Machine-learning estimates, not calculations

PtSn (10-11)/niobium (100) junction | ML-r²SCAN+rVV10 | work of separation 4 J/m²
Nb3S4 (10-10)/La3TaO7 (001) junction | ML-r²SCAN+rVV10 (remark: this method failed a lab check: work of separation) | work of separation 1.4 J/m²
Ti3InN (111)/Ta3AlC2 (0001) junction | ML-r²SCAN+rVV10 | work of separation 4.9 J/m²
R-3m AgScO2(11-20) on Pnnm FeAs2(010) | ML-r²SCAN+rVV10 | work of separation 0.7 J/m²
titanium diboride (10-12)/tetragonal hafnium oxide (100) junction | ML-r²SCAN+rVV10 (remark: this method failed a lab check: work of separation) | work of separation 2.2 J/m²
scandium monosilicide (001)/chromium (100) junction | ML-r²SCAN+rVV10 | work of separation 2.5 J/m²
ZrW2 (110)/ruthenium diantimonide (110) junction | ML-r²SCAN+rVV10 (remark: this method failed a lab check: work of separation) | work of separation 3.6 J/m²
silicon diselenide (110)/monoclinic alumina (100) junction | ML-r²SCAN+rVV10 | work of separation 0.2 J/m²
barium zinc oxysulfide (110)/lithium sulfide (111) junction | ML-r²SCAN+rVV10 | work of separation 1 J/m²
beryllium (0001)/ZnPtF6 (01-12) junction | ML-r²SCAN+rVV10 (remark: this method failed a lab check: work of separation) | work of separation 1.5 J/m²
Fm-3m Al(111) on Pm-3m ScF3(110) | ML-r²SCAN+rVV10 (remark: this method failed a lab check: work of separation) | work of separation 0.3 J/m²
holmium (0001)/Sr3P2O8 (0001) junction | ML-r²SCAN+rVV10 (remark: this method failed a lab check: work of separation) | work of separation 0.8 J/m²